Approximate values from a learned model for real and hypothetical materials (not first-principles results).

With ML-r2SCAN with HSE06 band edges, we obtain for an IrO$_2$/Ge (001) stack (remark: this method failed a lab check) a barrier height Φ$_{Bn}$ of 0.54 eV.